A fitted model's guesses for known or invented materials (not simulated directly).

Task: estimate the ML-RPBE result for the orthorhombic Ca$_{2}$MnO$_{4}$ (111) surface [Pnma].
Answer: adsorption energy of atomic hydrogen at the GGA-RPBE level -1.0 eV

Task: estimate the ML-r2SCAN+rVV10 with HSE06 band edges result for hexagonal Zr(0001) on an orthorhombic RuAs$_{2}$(001) substrate (remark: this method failed a lab check).
Answer: n-SBH 0.6 eV

Task: estimate the ML-r²SCAN result for a crystalline ReMo/ZrO$_{2}$ stack (remark: a learned potential made the glass).
Answer: ideal work of separation with unrelaxed surfaces 2.9 J m-2

Q: What does ML-r²SCAN give for a dilute Ti impurity in tetragonal Ga [I4/mmm]?
A: The ΔH$_{sol}$ (elemental solute reference) is -1.0 eV.

Q: What does ML-r2SCAN+rVV10 with HSE06 band edges give for TaN(10-10) [P-6m2] on an orthorhombic Ta$_{3}$N$_{5}$(110) substrate (remark: this method failed a lab check)?
A: The n-SBH is 0.6 eV.

Task: estimate the ML-r2SCAN+rVV10 result for α-CdP$_{2}$(100) covered by tetragonal Cu$_{2}$ZnSiTe$_{4}$(103) (remark: this method failed a lab check).
Answer: work of separation (WoS) 0.7 J m-2

Q: What does ML-r²SCAN give for tetragonal BGaSe$_{2}$Te [P4/ncc]?
A: The κ$_{L}$ (avg., isotopically pure, 300 K, r2SCAN-BTE) is 4 W/(m K).

Q: What does ML-r²SCAN give for amorphous Ni59W41 (remark: a learned potential made the glass)?
A: The formation energy E$_{f}$ is 0.2 eV atom⁻¹.

Q: What does ML-DD-RSH-CAM give for Cu on the Ca site (Cu$_{Ca}$) in tetragonal AlCa$_{2}$CuTe$_{4}$ [I-42m] (remark: further charges may be stable)?
A: The (+1/0) level relative to the valence band maximum is 0.4 eV.

Q: What does ML-HSE06 with spin–orbit coupling give for the Sn$_{0.0625}$Si$_{0.9375}$/GaP$_{0.125}$As$_{0.875}$ heterojunction on AlAs$_{0.375}$P$_{0.625}$(001) (remark: this method failed a lab check)?
A: The VBO (Si$_{0.9375}$Sn$_{0.0625}$ − GaAs$_{0.875}$P$_{0.125}$) is -0.1 eV.

Task: estimate the ML-r²SCAN result for tetragonal Be$_{4}$GeN$_{4}$ [P4$_{2}$/nmc].
Answer: static ε$_{r}$ 11

Task: estimate the ML-r²SCAN result for the (001) surface of NbNiZn [Cmcm].
Answer: energy of adsorption of CO (r²SCAN meta-GGA) -2.1 eV